Rough figures, taken from calculations and perturbed at random.

Next is a substitutional Bi impurity (Ge or Si site) at the Ge-on-Si(111) interface (1.95×10¹⁴ per cm²), where approximate r2SCAN puts the dopant energy on the Si lattice site in the second Si atomic layer from the interface, relative to the primary interface site at 0.05 eV.
Approximate r2SCAN E_rel (Ge site, Si0.5Ge0.5 atomic layer 2, main interface site = 0) for Te in place of Ge or Si at the interface of Si0.5Ge0.5 on Si(110) (1.19×10¹⁴ per cm²) (remark: the alloy is an ordered stand-in): 0.03 eV.
As for antimony replacing germanium or silicon at the interface of Si0.5Ge0.5 grown on (001)-oriented germanium (1.55×10¹⁴ per cm²) (remark: the alloy is an ordered stand-in), the relative energy (Ge site in the 3rd Ge atomic layer vs. main interface site) with approximate r2SCAN comes out at about 0.1 eV.
Going by approximate r2SCAN, the energy for Ge-site substitution in the sixth atomic plane of Ge with respect to the main interfacial site for As in place of Ge or Si at the interface of Si0.5Ge0.5 on Ge(001) (1.55×10¹⁴ per cm²) (remark: the alloy is an ordered stand-in) should be about 0.14 eV.
Note that the approximate r2SCAN relative energy when substituting for Si in the first Si atomic layer (main interface site = 0) for a substitutional N impurity (Ge or Si site) at the Ge-on-Si(110) interface (1.59×10¹⁴ per cm²) (remark: another sort of site lies lower) is about 0.0 eV.
Next is selenium occupying Ge or Si lattice sites at the interface of Si0.5Ge0.5 on (111)-oriented silicon (1.95×10¹⁴ per cm²) (remark: the alloy is an ordered stand-in), where approximate r2SCAN puts the relative energy when substituting for Si in the first Si atomic layer (main interface site = 0) at about -0.01 eV.
